Properties predicted by machine learning for known or invented materials (not simulated directly)

crystal; symmetry; system; theory; remark; result
Al (100)/Ba2ZnBi2 (010) stack; -; -; ML-r2SCAN+rVV10 with HSE06 band edges; this method failed a lab check; n-type barrier height 0.18 eV
Li3Sb (110) deposited on trigonal GeO2 (10-11); -; -; ML-r2SCAN+rVV10 with HSE06 band edges; -; valence-band offset (Li3Sb minus GeO2) 5.07 eV
β-(InxGa1−x)2O3 (x = 0.125)/β-(AlxGa1−x)2O3 (x = 0.375) interface on β-Al0.75In0.5Ga0.75O3(010); -; -; an ML model of a dielectric-dependent hybrid + SOC; this method failed a lab check; conduction-band offset (β-Al0.75Ga1.25O3 minus β-In0.25Ga1.75O3) 0.91 eV
NbBe2; P6/mmm; -; ML-r2SCAN, quasi-harmonic to first order; -; r²SCAN orientation-averaged coefficient of linear thermal expansion at 300 K 7.0 10⁻⁶/K
CdAlAsSe; R3m; Si on Al's site, in the growth that favours it most; ML-r2SCAN+rVV10 with HSE06 band edges; further charges may be stable; formation energy for EF in the middle of the band gap 0.38 eV
Dy3CS2; Immm; (100) surface; ML-r2SCAN+rVV10; -; surface formation energy 1.04 J/m2
SnO2–HfO2–WO3–In2O3 glass (50 mol% SnO2, 24 mol% HfO2, 21.9 mol% WO3, 4.2 mol% In2O3); -; -; ML-r2SCAN+rVV10; a learned potential made the glass; E_form -2.29 eV atom⁻¹
Si0.61Al0.3Y0.09O1.31N0.33 glass; -; -; ML-r2SCAN; a learned potential made the glass; E_form -2.62 eV atom⁻¹
Ca2NiIr2; Immm; -; ML-r2SCAN; -; ωp 4.79 eV
bilayer Nb2PdTe6; -; -; ML-r2SCAN+rVV10; this method failed a lab check; work of adhesion 0.360 J/m2
NaSrSc5N4; R3; -; ML-r2SCAN; -; formation energy per atom -1.38 eV atom⁻¹
NaTaxNb1−xO3 (x = 0.25)/AgNbO3 interface on SrTiO3(001); -; -; an ML model of a dielectric-dependent hybrid + SOC; this method failed a lab check; conduction-band offset (AgNbO3 minus NaTa0.25Nb0.75O3) -0.42 eV
fcc copper; -; single niobium impurity atom; ML-r2SCAN; -; solution energy relative to the elemental solute 1.32 eV
germanium arsenide(110) surface; C2/c; from the bulk band edges; ML-HSE06; -; valence band maximum below the vacuum level 5.07 eV
Si14As36S50 glass (at.%); -; -; ML-r2SCAN+D3; a learned potential made the glass; predicted E_gap (excl. tail states) 2.13 eV
zinc aluminum telluride; I-4; lithium dopant on a zinc site (LiZn); ML-DD-RSH-CAM; further charges may be stable; trap level Et − Ev (0/-) 0.16 eV
CuAu (101)/BaF2 (110); -; -; ML-r2SCAN+rVV10 with HSE06 band edges; -; n-type barrier height 4.20 eV
La2O3–ZrO2–Ta2O5 glass (62.1 mol% La2O3, 27.6 mol% ZrO2, 10.3 mol% Ta2O5); -; -; ML-r2SCAN with HSE06's shift; "a learned potential made the glass; this method failed a lab check"; predicted optical band gap (Tauc) 5.06 eV
RbPt2S3; R-3m; bromine dopant on a sulfur site (BrS), in the growth that favours it most; ML-r2SCAN with HSE06 band edges; further charges may be stable; formation energy for EF in the middle of the band gap 2.12 eV
ScS (100) deposited on Zr2Si (001); -; -; ML-r2SCAN+rVV10; this method failed a lab check; interfacial work of separation 2.21 J/m2
La3SbTe2; Immm; (011) surface; ML-RPBE; -; energy of nitrogen adsorption with the revised Perdew–Burke–Ernzerhof (RPBE) functional -0.22 eV
Ge0.58Y0.42O1.46N0.22 glass; -; -; ML-r2SCAN; a learned potential made the glass; E_form -2.55 eV atom⁻¹
Y3TiO6; R-3; neutral missing titanium atom (VTi), Ti-rich; ML-r2SCAN; -; formation energy 3.20 eV
GaP/AlAs1−xPx (x = 0.25) interface on AlP(001); -; -; ML-HSE06 + SOC; this method failed a lab check; conduction-band offset (AlAs0.75P0.25 minus GaP) -0.48 eV
Na3YbF7; Cm; -; ML-r2SCAN; -; formation energy per atom -3.18 eV atom⁻¹
ZrGe2/O-terminated diamond (001) stack; -; -; ML-r2SCAN; -; γ_int -4.40 J/m2
amorphous Zn85Sn15 oxide; -; -; ML-r2SCAN; a learned potential made the glass; ε(0) 13.3
BaRh3Pb6(001) surface; Cmcm; -; ML-r2SCAN; -; surface formation energy 0.54 J/m2
CdCu(NH2)F3; Cmc21; -; ML-HSE06; -; predicted Eg 4.00 eV
KGdHfO4; F-43m; -; ML-r2SCAN; -; effective mass of electrons 0.66 mₑ
Ba2InZrTe5; Cmc21; tellurium diffusing interstitially, path: the easiest; ML-r2SCAN on a learned potential's paths; -; activation energy for migration 0.34 eV
K3NaAl8Ag4Te16; P2/c; -; ML-r2SCAN+rVV10; -; predicted Eg 1.76 eV